crystal & space group & functional & remark & result \\
\hline
K(110) on YB6(111) (calcium hexaboride structure) & - & ML-r2SCAN+rVV10 & this method failed a lab check & work of separation 0.7 J/m² \\
AsBa$_{18}$Br$_{9}$Cl$_{24}$ & P$\bar{6}$ & ML-HSE06 hybrid DFT & - & predicted band gap 3.6 eV \\